Note: every value here is a machine-learned estimate of the named method's result; none was calculated or measured. Some random noise has been added.

The ML-HSE06 functional places the binding energy of the complex for neutral defects (positive if bound) for substitutional Sr complexed with substitutional Ba in diamond cubic silicon at 2.19 eV.
Turning to the Niᵢ–W_Ge pair in zinc-blende Si₀.₅Ge₀.₅ (ordered alloy phase), the ML-HSE06 pairing energy for neutral pair from neutral constituents (positive = bound) amounts to about 2.5 eV.
Method: ML-HSE06; property: complex binding energy (neutral defects, > 0 is attractive); structure: a N interstitial defect adjacent to a Se atom occupying a Si lattice site in zinc-blende SiGe (modeled as an ordered alloy); value: 1.2 eV.
The ML-HSE06 result for the association energy (> 0 is attractive) for neutral defects of interstitial Hf next to interstitial Mo in diamond cubic Si (Fd-3m) is 0.8 eV.
ML-HSE06 puts the interstitial trapping energy for the Pt interstitial held at a single S4V defect in diamond-cubic Ge (Fd-3m) (remark: all defects neutral) at 1.8 eV.
ML-HSE06 puts the binding energy (positive if they attract) (between neutral defects) for La on Ge's site next to interstitial Fe in diamond-cubic Ge (Fd-3m) at 2.2 eV.
For a pair made of an interstitial Hf atom and an interstitial N atom (Hf(i)–N(i)) in diamond-cubic Ge (#227), the ML-HSE06 pair binding energy for neutral pair from neutral constituents (energy cost of separating the pair) is about 3.0 eV.
Our ML-HSE06 estimate of the binding energy E$_b$ (positive means attraction) for neutral pair from neutral constituents for a defect pair of a S-for-Ge substitution and a H-for-Si substitution in zinc-blende SiGe (modeled as an ordered alloy) is 2.8 eV.
The binding energy of the complex for neutral pair from neutral constituents (positive means attraction) that ML-HSE06 assigns to the strontium–sodium complex (Sr_Si–Na_i) in diamond cubic Si (No. 227) is 2.14 eV.
The ML-HSE06 binding energy for neutral defects (> 0 is attractive) for substitutional Cu neighboring substitutional F in silicon is 2.2 eV.
ML-HSE06 puts the total binding energy for a single TeSn3V defect in diamond cubic Si (Fd-3m, No. 227) (remark: all defects neutral) at 5.14 eV.
